Surrogate-model predictions

- wurtzite aluminium nitride, lanthanum–niobium defect pair (La_Al–Nb_Al): estimated HSE06 (remark: shallow levels aren't counted) transition level above valence band (+2/+1) 3.04 eV
- dicopper oxide (Pn-3m), migration of the carbon interstitial, cuprite, -2 charge state: surrogate HSE06 migration barrier 1.34 eV